{"compound": "RhIn/CdS (10-10)", "method": "ML-r2SCAN", "interface energy [J/m²]": 0.77}
{"compound": "ZnSeO4", "space_group": "Pnma", "method": "ML-r2SCAN", "shear modulus [GPa]": 34.4}
{"compound": "Si/InAs0.125P0.875 on Si0.25Ge0.75(001)", "method": "ML-HSE06+SOC", "remark": "this method failed a lab check", "electron barrier from the first layer into the second [eV]": 0.37}
{"compound": "glassy In2O3-Al2O3-ZnO-Ga2O3 (molar ratio 49.6:17.4:26.1:7)", "method": "ML-r2SCAN", "remark": "a learned potential made the glass", "static dielectric constant": 13.9}
{"compound": "Bi2Te2S", "space_group": "R-3m", "system": "Cl_S defect", "method": "ML-DD-RSH-CAM", "remark": "further charges may be stable", "transition level above valence band (+1/0) [eV]": 0.69}
{"compound": "SrPb2S3", "space_group": "C2/m", "system": "F_S defect", "method": "ML-HSE06", "remark": "further charges may be stable", "transition level above valence band (0/-1) [eV]": 1.94}
{"compound": "Ti2Ga2Nb", "space_group": "R-3m", "method": "ML-r2SCAN", "formation energy [eV per atom]": -0.39}
{"compound": "Hg3Te2Br2", "space_group": "I213", "system": "Hg on Te's site, in the growth that favours it most", "method": "ML-r2SCAN+rVV10 with HSE06 band edges", "remark": "further charges may be stable", "formation energy with Fermi level in mid gap [eV]": 1.06}
{"compound": "P0.6Al0.4O2.1/InGaP2 heterojunction", "method": "ML-r2SCAN with hybrid band edges", "remark": "a learned potential made the glass; this method failed a lab check", "electron barrier [eV]": 4.02}
{"compound": "PdCu/Si (110), with Te segregated at the interface", "method": "ML-r2SCAN with HSE06 band edges", "remark": "this method failed a lab check", "electron barrier [eV]": 0.40}
{"compound": "Y3P2Te", "space_group": "P6_3/mmc", "method": "ML-r2SCAN+rVV10", "formation energy [eV per atom]": -1.87}
{"compound": "Na2AlMoF8", "space_group": "Cmmm", "method": "ML-r2SCAN+U", "electron effective mass [electron masses]": 1.32}